# Predictions of a model fitted to DFT for possibly hypothetical materials

ML-r2SCAN+rVV10 predicts that Cu$_3$Cr$_4$Te$_8$ (space group No. 44) has an elastic constant (C44) of 23.8 GPa.
ML-r2SCAN+rVV10 and r2SCAN predicts that Hg$_3$BiS$_4$F (space group No. 186) has an elastic constant (C44) of 10.1 GPa.
ML-r2SCAN meta-GGA gives Cu6TiVSe8 (space group P-4m2) an elastic constant (C44) of 16.4 GPa.
ML-r2SCAN+rVV10 gives CuCr4Te8 (space group F-43m) an elastic constant (C44) of 17.7 GPa.
ML-r2SCAN meta-GGA gives CeMnGe$_2$ (space group No. 63) an elastic constant (C44) of 44.8 GPa.
ML-r2SCAN meta-GGA predicts that TiRh$_3$Ge$_2$ (space group No. 216) has an elastic constant (C44) of 56.7 GPa.
ML-r2SCAN meta-GGA gives CaYMg2Ag2Pd2 (space group P4/mmm) an elastic constant (C44) of 25.9 GPa.
ML-r2SCAN meta-GGA gives LaMg$_2$Ge$_2$ (space group No. 139) an elastic constant (C44) of 37.9 GPa.
ML-r2SCAN meta-GGA gives GeIr6Si4 (space group P-6m2) an elastic constant (C44) of 96.1 GPa.
ML-r2SCAN+rVV10 predicts that La4Ni (space group Cmmm) has an elastic constant (C44) of 12.8 GPa.
ML-r2SCAN meta-GGA predicts that Nb$_2$BN (space group No. 194) has an elastic constant (C44) of 203.0 GPa.
ML-r2SCAN meta-GGA predicts that Nd8GaAl7O24 (space group Pm-3m) has an elastic constant (C44) of 158.2 GPa.
ML-r2SCAN meta-GGA gives Ti$_6$O$_2$I (space group No. 58) an elastic constant (C44) of 84.4 GPa.
ML-r2SCAN+rVV10 gives La$_3$Y$_2$Bi$_5$Se$_3$S$_2$ (space group No. 139) an elastic constant (C44) of 16.5 GPa.
ML-r2SCAN+rVV10 gives C$_4$H$_6$MgO$_6$ (space group No. 2) an elastic constant (C44) of 23.1 GPa.
ML-r2SCAN meta-GGA gives AuNiAs$_2$ (space group No. 12) an elastic constant (C44) of 25.3 GPa.